ML-r2SCAN meta-GGA predicts that intermetallic InPtNi (P213, #198) has a plasma frequency of 3.55 eV. ML-r2SCAN meta-GGA predicts that CsNb2AlSi2Au4 (I41/a, #88) has a plasma frequency of 2.38 eV. ML-r2SCAN meta-GGA gives CaSiPtAl (Amm2, #38) a plasma frequency of 4.44 eV. ML-r2SCAN meta-GGA gives ZrAgIn (P63/mmc) a plasma frequency of 4.07 eV.